Estimates for ideal, clean interfaces

1. tetragonal TaO₂ (101)/rhombohedral Al₂O₃ (0001) interface: ML-estimated r²SCAN+rVV10 (remark: this method failed a lab check: work of separation) W_sep 1.6 J/m^2
2. Fd-3m LaNi2(100) on Fm-3m Cu(111): ML-estimated r²SCAN+rVV10 W_sep 2.91 J/m^2
3. hexagonal Co (101̄0)/hexagonal MoS₂ (0001) interface: ML-estimated r²SCAN+rVV10 (remark: this method failed a lab check: work of separation) W_sep 1.15 J/m^2
4. I4/mmm TiAl3(101) on Pmn21 Cu3AsS4(010): ML-estimated r²SCAN+rVV10 (remark: this method failed a lab check: work of separation) W_sep 2.71 J/m^2